ML-r2SCAN+rVV10 predicts that Fdd2 Au2O3(100) on P-6m2 WC(10-10) (remark: this method failed a lab check) has a work of separation of 3.3 J/m².
ML-r2SCAN+rVV10 gives Fm-3m Cu(100) on Pnnm Zr2Se(100) (remark: this method failed a lab check) a work of separation of 2.3 J/m².
ML-r2SCAN+rVV10 predicts that P4/mbm Nb3Si2(110) on P6_3/mmc MoSe2(0001) (remark: this method failed a lab check) has a work of separation of 1.4 J/m².
ML-r2SCAN+rVV10 gives Fm-3m Cu(100) on Pm-3m CoGa(110) (remark: this method failed a lab check) a work of separation of 3.3 J/m².